Surrogate-model predictions

Task: estimate the ML-estimated r2SCAN+rVV10 result for rhombohedral BaTiF6 (01-12)/cubic Mg2GeO4 (110).
Answer: work of separation 1.17 J/m²

Q: What does ML-estimated r2SCAN+rVV10 give for cubic RhSi (100)/cubic NbRh3 (111)?
A: The work of separation is 4.16 J/m².

Task: estimate the ML-estimated r2SCAN+rVV10 result for cubic Cu15Si4 (110)/cubic Pt (110).
Answer: work of separation 4.48 J/m²

Q: What does ML-estimated r2SCAN+rVV10 give for hexagonal Tb (10-11)/trigonal La2O3 (0001) (remark: this method failed a lab check: work of separation)?
A: The work of separation is 1.34 J/m².